Surrogate-model predictions (not calculations).

Formula & Symmetry & Case & Method & Remark & Result \\
\hline
a-Ge₅₆S₃₁Te₁₃ & - & - & ML-r2SCAN+rVV10 & a learned potential made the glass & formation energy 0.0 eV/atom \\
Zn₁₆ZrSi₇O₃₂ & I4̄ & - & ML-hybrid DFT (HSE06) & - & predicted band gap 4.6 eV \\
Ca2PdGe & Amm2 & Ge and Ca on each other's sites, charge: 0 & ML-DFT (r2SCAN) & - & energy to exchange two nearby atoms 2.9 eV \\
K (110) on top of C49-structured ZrSi₂ (001) & - & - & ML-r2SCAN+rVV10 & this method failed a lab check & work of separation 0.9 J/m² \\
KRb₂NaPu₂Br₆Cl₆ & P3̄1c & - & ML-r2SCAN+rVV10 & - & electron effective mass 32 electron masses \\
SrZnO₂ (001) (Pnma)/MgCN₂ (112̄0) (R3̄m) interface & - & - & ML-r2SCAN+rVV10 & this method failed a lab check & work of separation 1.1 J/m² \\
MnCu₂Al/3C-SiC (110) interface & - & - & ML-r2SCAN with HSE06 band edges & this method failed a lab check & electron barrier 0.6 eV \\
Sr-Nb compound Sr₂Nb & Pnma & (103) slab & ML-r2SCAN+rVV10 & - & surface energy 0.5 J/m² \\
Sr-Sn compound Sr₃Sn₂ & P4₃2₁2 & Nb on the Sn site (Nb_Sn) & ML-DD-RSH-CAM & further charges may be stable & transition level above valence band (0/-1) 0.5 eV \\
Sn (101) (I4₁/amd)/NbSb₂ (201̄) (C2/m) interface & - & - & ML-r2SCAN+rVV10 & this method failed a lab check & work of separation 1.2 J/m² \\
nickel chromium oxide NiCr₂O₇ & Pa3̄ & (210) slab, from the bulk band edges & ML-hybrid DFT (HSE06) & - & ionization energy 9.6 eV \\
LiBa₄B₃N₆ & Im3̄m & Ba/Li site exchange, charge: 0 & ML-DFT (r2SCAN) & - & energy to exchange two nearby atoms 2.2 eV \\
rubidium beryllium scandium selenide RbBeScSe₃ & Cmcm & Li on the Be site (Li_Be) & ML-r2SCAN+rVV10 with HSE06 band edges & further charges may be stable & transition level above valence band (0/-1) 0.2 eV \\
V (110) on top of anti-CdI2-structured Nb₂C (011̄2) & - & - & ML-r2SCAN+rVV10 & this method failed a lab check & work of separation 4.3 J/m² \\
KAgZrTe₂S & P2₁/m & - & ML-hybrid DFT (HSE06) & - & predicted band gap 0.5 eV \\
manganese hafnium fluoride Mn₂HfF₇ & P2₁ & (001) slab & ML-r2SCAN+U & - & ionization energy 6.4 eV \\